Machine-learning estimates for real and hypothetical materials.

At the ML-r2SCAN meta-GGA level, amorphous Zn40Ge20Ga21In19 oxide (remark: a learned potential made the glass) shows a static k value of 12.

At the ML-r2SCAN meta-GGA level, the (1 1 0) face of MgZr₃CN₃ [#221] shows a vacuum work function of 2.6 eV.

At the ML-r2SCAN meta-GGA level, AgBiO₂ [#194] shows an E_f of -0.8 eV/atom.

According to ML-r²SCAN+rVV10, calcium titanate (100) (orthorhombic perovskite type) with a thallium(0001) overlayer (remark: this method failed a lab check) has a work of separation (WoS) of 0.5 J/m².

At the ML-r²SCAN+rVV10 level, orthorhombic barium chloride (100) covered by cubic boron arsenide (110) (remark: this method failed a lab check) shows a work of interfacial separation of 0.4 J/m².

According to ML-RPBE, the (111) surface of HfMo2 [Fd-3m] has an E_ads(O) from RPBE of -2.5 eV.

According to ML-DFT (PBEsol), the (1 0 -2) face of Ti₄Nb₃Co₂ [#2] has a surface formation energy of 2.3 J/m².

At the ML-r²SCAN+rVV10 level, Ca₂Y₂Se₅ [#166] shows an estimated band gap of 2.0 eV.

At the ML-HSE06 hybrid DFT level, BaCaNd4Ti6O20 [Cm] shows an ion-clamped dielectric constant of 4.8.

According to ML-r²SCAN with HSE06 band edges, an aluminum substitutional on protactinium (Al_Pa) in ScPa₃Ti₂Fe₆O₁₈ [#15] (remark: further charges may be stable) has a (+/0) thermodynamic transition level above the valence band edge of 0.4 eV.

At the ML-r²SCAN with HSE06 band edges level, an osmium substitutional on oxygen (Os_O) in CdCaO₂ [#33] (defect formation energy minimized over growth conditions) (remark: further charges may be stable) shows a midgap formation energy of 4.5 eV.

At the ML-r2SCAN meta-GGA level, the interface between vanadium and 3C-SiC(110) shows an interface energy per unit area of 1.0 J/m².